At the ML-r2SCAN level, DyZr on a-ZrO2 (remark: a learned potential made the glass; this method failed a lab check) shows an effective work function of 3.6 eV. According to ML-r2SCAN, crystalline Sc3Zr on amorphous ZrO2 with 4.5 O/nm² between them (remark: a learned potential made the glass; this method failed a lab check) has an effective work function of 3.4 eV. At the ML-r2SCAN level, Y3Ti on a-Al2O3 (remark: a learned potential made the glass; this method failed a lab check) shows an effective work function of 3.4 eV. At the ML-r2SCAN level, crystalline Pd3Zr on a-Al2O3, with 4.5 O/nm² at the interface (remark: a learned potential made the glass; this method failed a lab check) shows an effective work function of 4.8 eV.